compound & theory & remark & barrier height for electrons going from Al0.0625Ga0.9375N to In0.25Al0.75N [eV] \\
\hline
junction between AlxGa1−xN (x = 0.0625) and InxAl1−xN (x = 0.25) on ZnO(0001) & ML-HSE06 + spin-orbit coupling & this method failed a lab check & 0.10 \\